Every entry in this file is a machine-learned estimate of what the listed functional would return, not a calculated or measured result. Some random noise has been added.

The table lists the ML-predicted r2SCAN segregation energy per dopant atom for a single Fe interstitial at the junction of Pt7Cu and Si(110) (remark: an idealized interface) as -1.6 eV.
At the ML-predicted HSE06 level, the pairwise binding energy for the product of an extra O atom between lattice sites falling into the V_In defect in InP (F-43m) (remark: all defects neutral) is about 1.7 eV.
For a film of Pb(001) on Fe2P-type Pd2Si(10-11) with Cl at 1.00 monolayer coverage at the interface (remark: this method has passed no lab check, and failed one on pairs that react), the ML-predicted r2SCAN+rVV10 separation energy per unit area (after relaxation, impurity kept on the side that minimizes the energy) is 0.6 J/m².
For a system consisting of the nearest-neighbour configuration of substitutional Sb on the O site and Si substituting for La in hexagonal La2O3, the ML-predicted HSE06 defect-pair binding energy (all species neutral, positive for attraction) is 3.7 eV.
In the ML-predicted r2SCAN description of scheelite-type PbWO4(101) covered first with Cr impurities at 5.6e14 cm⁻² and then with Cr(110) (remark: not checked against measurements), the separation energy per unit area (after relaxation, impurity kept on the side that minimizes the energy) is 1.8 J/m².
The ML-predicted r2SCAN data give the relaxed film-substrate work of separation for the Ta(110)/N-ended ε-Fe2N-type Ta2N(11-21) stack with Mn at 3.9 atoms per nm² between the layers (remark: not checked against measurements) as about 3.7 J/m².
Estimated defect binding energy (pair and separate parts all uncharged, positive means bound) for a defect pair in tetragonal SrTiO3 with substitutional Si on the O site next to one Sb atom in place of a host O atom (ML-predicted HSE06): 1.1 eV.
For B-ended AlB2(0001) (aluminium diboride structure) coated with Al(111), with 9.7e14 atoms/cm² of F at the boundary (remark: not checked against measurements), we find the ML-predicted r2SCAN relaxed interfacial work of separation to be 1.65 J/m².
The short answer is that the ML-predicted r2SCAN segregation energy (minimum dopant energy over interface sites minus its energy within the semiconductor) for an interface between LaH2 (relaxed from COD 1538926) and Si(111) containing substitutional Se on the Si site (remark: an idealized interface) is -1.3 eV.
Note that the ML-predicted HSE06 binding energy (separated minus paired, all defects neutral) for the Na interstitial with Sr on a host lattice site as its nearest neighbour in Ge (Fd-3m) is 1.4 eV.
Note on the nearest-neighbour configuration of substitutional Co on the W site and an interstitial Au atom in bulk 2H-WSe2: complex binding energy (sum of the two neutral formation energies minus that of the neutral pair) with ML-predicted HSE06 is 1.1 eV.
In the case of Bi occupying one Si site adjacent to S substituting for N in β-Si3N4, the pair binding energy (neutral charge states, negative if unbound) from ML-predicted HSE06 is about 3.60 eV.
The value we adopt for the ML-predicted HSE06 complex binding energy (sum of the two neutral formation energies minus that of the neutral pair) of P substituting for O paired with Pd at a site normally held by Ga at nearest-neighbour distance in Ga2O3 (C2/m) is about 0.42 eV.
According to ML-predicted r2SCAN, the segregation energy (dopant energy at the best interface site minus that inside the semiconductor) for substitutional B on the Ge site placed at the PdH (relaxed from COD 1539199)-on-Ge(110) interface (remark: an idealized interface) equals -0.4 eV.
The defect-pair binding energy obtained with ML-predicted HSE06 for ZrSiO4 (I41/amd) with an empty Zr lattice site sitting right next to substitutional Pd on the Si site (remark: all defects neutral) is about 2.22 eV.
Entry for the Sn(100)/molybdenum disilicide-type WSi2(001) junction incorporating B at 1 monolayer coverage (remark: not checked against measurements): ML-predicted r2SCAN relaxed adhesion energy (work per area to split the interface, minimized over which surface keeps the impurity) = about 0.7 J/m2.
